Machine-learning estimates, not calculations

[estimated hybrid DFT (HSE06)] monoclinic ZrO2, Cd diffusing interstitially, +2 charge state: migration barrier = 2.25 eV